Values estimated by a neural network (not first-principles results)

Be4Tl4Hg2SF22 (Cc) / ML-r²SCAN+rVV10 shifted to the HSE06 gap / Abbe number: 26.8
Y₆BiP₂S₃ (P4/nmm) / ML-DFT (r2SCAN) / resistivity times mean free path: 23.1 ×10⁻¹⁶ Ω m²